Values estimated by a neural network for known or invented materials (not calculations):

Calculations on In0.0625Al0.4375Ga0.5P/Al0.125Ga0.875As0.125P0.875 on GaP(001) with ML-HSE06+SOC (remark: this method failed a lab check) yield a valence band step from the second layer to the first layer of -0.25 eV.

With ML-r²SCAN with HSE06 band edges, we obtain for a substitutional cerium impurity at the lithium site (Ce_Li) in Cs₂Li₁₄Pb₃O₁₄ (Immm, No. 71) (remark: further charges may be stable) a (+/0) donor level above the valence band of 2.91 eV.

With ML-HSE06+SOC, we obtain for the junction between MgSTe (87.5% Te) and Hg₀.₆₈₇₅Zn₀.₃₁₂₅Se₀.₀₆₂₅Te₀.₉₃₇₅, pseudomorphic on CdTe(001) (remark: this method failed a lab check) a conduction band step from the first layer to the second layer of -1.58 eV.

Calculations on W3OS5 (Cm) with ML-DFT-HSE06 yield a predicted VBM–CBM gap of 1.62 eV.

With ML-r²SCAN with HSE06 band edges, we obtain for a substitutional aluminum impurity at the zinc site (Al_Zn) in Zn₄Se₃S (R3m, No. 160) (remark: further charges may be stable) a (+/0) donor level above the valence band of 2.46 eV.

With ML-DFT-r2SCAN, we obtain for a neutral V vacancy in VSi2 (P6222) (V-rich) a formation enthalpy of 3.35 eV.

With ML-DFT-r2SCAN, we obtain for amorphous Hf–Zr–O–N (28.3 at.% Hf, 7.1 at.% Zr, 52.3 at.% O and 12.3 at.% N) (remark: a learned potential made the glass) a DC dielectric constant of 22.7.

With ML-r²SCAN+rVV10 with HSE06 band edges, we obtain for Sm₂O₂Te(103) (I4/mmm) deposited on YCrO₃(100) (Pnma) (remark: 4f levels left out) a valence band step from the substrate to the film of 1.88 eV.